# A fitted model's guesses for known or invented materials (not calculations)

* 33.3Ga2O3-37.3HfO2-29.3SnO2 glass (mol%): ML-r2SCAN+rVV10 (remark: a learned potential made the glass) formation energy -2.44 eV/atom
* C14 Laves phase TbTc2 (10-10) surface: ML-DFT (r2SCAN) surface energy 1.95 J/m²